Estimates, from a fitted model

# ML-estimated atomic volume [Å³]; ML-estimated bulk modulus [GPa]; ML-estimated heat of formation [eV/atom]; ML-estimated total thermal conductivity [W/(cm K)]
scandium gold boride (ScAu2B2) = 13.33 170 -0.46 0.275
Li6Cu9P8O32 = 10.79 72 -2.1 0.0347
SnH10C6S2O4Br6 = 16.49 10 -0.47 0.0112
strontium zinc bromide (SrZnBr4) = 31.3 22 -1.8 0.0066
lithium nickel manganese oxide (LiNi0.43Mn1.57O4) = 9.76 120 -2.0 0.0352
Ba(AsSe2)2 = 28.6 23 -0.77 0.0078
Eu4Y3B6Br3O18 = 13.47 90 -3.2 0.0443
monoclinic Li2NiO4Pd (P2/m) = 9.26 110 -1.4 0.0433